Machine-learning estimates, not calculations

ML-predicted HSE gives the (N_i–Sn_Hf) defect complex in monoclinic HfO2 [P2_1/c] (remark: shallow levels aren't counted) a (3-/1-) thermodynamic transition level above the valence band edge of 3.67 eV.
ML-estimated r²SCAN predicts that C migration by the interstitial mechanism in ZrO2 [P21/c] (monoclinic, charge +2) has a migration barrier of 1.23 eV.